ML-r2SCAN meta-GGA predicts that the triclinic SrInHgO3F (10-2) surface (#2) has an ionization potential of 5.6 eV.

ML-r2SCAN meta-GGA gives the tetragonal PbZrO4 (110) surface (#109) an ionization potential of 7.6 eV.